Estimated by a model fitted to DFT

Fm-3m Cu(111) on Cmcm AgCuS(001) | ML-estimated r²SCAN+rVV10 (remark: this method failed a lab check: work of separation) | work of separation: 2.13 J/m²
rhombohedral NaN₃(011̄2) with a hexagonal ZnO(112̄0) overlayer | ML-estimated r²SCAN+rVV10 | work of separation: 0.59 J/m²
rhombohedral CuInO₂(112̄0) with a tetragonal SnF₄(001) overlayer | ML-estimated r²SCAN+rVV10 | work of separation: 0.47 J/m²
P6/mmm ZrB2(0001) on R-3m Ba3As2O8(01-15) | ML-estimated r²SCAN+rVV10 (remark: this method failed a lab check: work of separation) | work of separation: 2.43 J/m²